A fitted model's guesses for real and hypothetical materials (not calculations).

Task: estimate the ML-r2SCAN with spin–orbit coupling result for K₂GeBP₃ (Ibam).
Answer: conduction-band spin splitting Δc 0 meV

Task: estimate the ML-r2SCAN shifted to the HSE06 gap result for In2MgF8 (C2/m).
Answer: long-wavelength birefringence 0.03

Task: estimate the ML-r2SCAN shifted to the HSE06 gap result for Sr₂HfH₈ (Pnma).
Answer: Abbe no. 20

Task: estimate the ML-DFT-r2SCAN result for V₆W₅Sn (Immm).
Answer: position of the reflectivity dip 436 nm

Task: estimate the ML-DFT-r2SCAN result for Y₁₂TaAl₃Pd₃Pt₉ (P4/mmm).
Answer: C_abs/V of a small sphere in water (700–1350 nm) 5.9 μm²/μm³

Q: What does ML-DFT-r2SCAN give for PbLa₂O₅ (Pnma)?
A: The electronic polarizability volume is 17 Å³ per formula unit.

Q: What does ML-DFT-r2SCAN give for Cu9Au2Ge (P4/mmm)?
A: The C_abs/V of a small sphere in water (700–1350 nm) is 2.0 μm²/μm³.

Q: What does ML-r2SCAN+rVV10 and r2SCAN give for BeSe (beryllium selenide) (R3m)?
A: The largest longitudinal piezoelectric charge coefficient is 3 pC/N.

Task: estimate the ML-r2SCAN+rVV10 result for MnSb₄Rh₃ (P6₃/mmc).
Answer: elastic modulus 130 GPa

Task: estimate the ML-DFT-r2SCAN result for La₅Y₁₁O₂₄ (P1).
Answer: total magnetic moment per atom 0.00 μB/atom

Q: What does ML-r2SCAN shifted to the HSE06 gap give for Na₂CaTiS₄ (I-42m)?
A: The estimated optical absorption onset relative to Eg is 0.16 eV.

Q: What does ML-r2SCAN+U give for V3O4F2 (Pc)?
A: The phonon free energy Fph(50 K) is 68 meV/atom.

Task: estimate the ML-r2SCAN+U result for Mg₆Zr₃V₄Fe₃O₂₄ (R-3m).
Answer: magnetization 0.10 T

Q: What does ML-DFT-r2SCAN give for MgNi₃Pd₂ (P6/mmm)?
A: The interband contribution to ε2 at 0.75 eV is 51.

Task: estimate the ML-DFT-r2SCAN result for La₄IrSr (P2₁/m).
Answer: reflectance at 550 nm 58 %

Task: estimate the ML-DFT-r2SCAN result for ScBe₁₃ (Fm-3c).
Answer: atomization energy per atom 4.0 eV/atom

Q: What does ML-DFT-r2SCAN give for Sc₈S (I4/mmm)?
A: The reflectance at 550 nm is 49 %.

Task: estimate the ML-DFT-r2SCAN result for CaCo₄Sn₂Sc₄ (I-42m).
Answer: K/G 2.0

Q: What does ML-r2SCAN+rVV10 give for CoAl(110)/TaN(110) (rock salt structure)?
A: The interfacial distance is 2.0 Å.

Q: What does ML-DFT-r2SCAN give for Ti₃TaB₄ (Cmmm)?
A: The reflectance at 650 nm is 50 %.

Q: What does ML-DFT-r2SCAN give for Sr₂Pt₄GeAs₃ (P-4m2)?
A: The K/G is 4.0.

Task: estimate the ML-DFT-r2SCAN result for Zr₃N₂Al₅ (P4/mbm).
Answer: elastic constant C66 108 GPa

Q: What does ML-r2SCAN shifted to the HSE06 gap give for Sc₃AlPd₂F₂₀ (Pmmm)?
A: The RI at 589 nm is 1.6.

Q: What does ML-DFT-r2SCAN give for Ba₂SrMgSc₂Si₃ (P6₃/mmc)?
A: The ħω_p (max) is 2.0 eV.